Machine-learning estimates, not calculations

| formula | system | theory | result |
|---|---|---|---|
| wurtzite BeO | Ti in interstitial configuration carrying total charge +3 | ML-estimated HSE06 | energy barrier for diffusion (excluding formation) 1.91 eV |
| ZrO2 | +1 state of N on interstitial sites, tetragonal | surrogate r2SCAN | migration enthalpy 1.33 eV |
| Sc2O3 | Sn interstitial with charge +2, bixbyite | estimated HSE06 | migration enthalpy 1.65 eV |
| CaF2 | interstitial Mo, q = +2, fluorite-type | ML-r2SCAN | migration barrier 1.97 eV |
| LiTaO3 | interstitial Cu atoms, q = 0, rhombohedral | ML-estimated HSE06 | long-range migration barrier 0.84 eV |